La4Y2O9 [C2/c] was studied in ML-r2SCAN, where its low-frequency dielectric constant equals 19.4.
Within ML-r2SCAN+rVV10, InHfSbO6 [P321] is found to have an estimated bandgap of 3.35 eV.
Within ML-r2SCAN+U+rVV10, HfTl2Mo2Br5O5 [P-1, No. 2] is found to have a mh of 2.58 m_e.
non-crystalline Ge–Te–Se (32 at.% Ge, 32 at.% Te and 36 at.% Se) was studied in ML-r2SCAN+D3 (remark: a learned potential made the glass), where its energy of formation per atom equals -0.06 eV/atom.
A silicon dopant on an aluminum site (SiAl) in BaSr2AlO4F [I4/mcm, No. 140] (growth conditions most conducive to defect formation) was studied in ML-r2SCAN with HSE06 band edges (remark: further charges may be stable), where its energy of defect formation with the Fermi level at the gap centre equals -0.66 eV.
Within ML-r2SCAN+rVV10, palladium dioxide (PdO2) [P6_3mc, No. 186] (remark: without LO-TO splitting) is found to have an ω_max(Γ) of 607 cm-1.
A (120) slab of Li3NbTe4 [Pna2_1, No. 33] was studied in ML-r2SCAN, where its E_surf equals 0.19 J/m2.
V2O3(SO4)2 [C2, No. 5] was studied in ML-r2SCAN, where its clamped-ion permittivity ε∞ computed with the r2SCAN functional equals 3.88.